Estimated by a model fitted to DFT

c-In2O3, Cl–Zn complex (ClO–ZnIn) / estimated HSE06 / association energy for (Cl_{O}-Zn_{In})⁺² formed from Cl_{O}⁺¹ + Zn_{In}⁺¹ (energy cost of separating the pair): 0.24 eV
HfZrO4 (Pc), O–Si complex (OZr–SiZr), ordered alloy / ML-predicted HSE06 / association energy for (O_{Zr}-Si_{Zr})⁰ formed from O_{Zr}⁰ + Si_{Zr}⁰ (energy cost of separating the pair): 0.92 eV
MgO, C–Zr complex (CO–ZrMg) / ML-HSE06 / association energy for EF at the CBM (energy cost of separating the pair): 0.96 eV
3C-SiC (F-43m), B on Si's site next to Cl on Si's site / ML-predicted HSE06 / association energy for EF at midgap (energy cost of separating the pair): 1.42 eV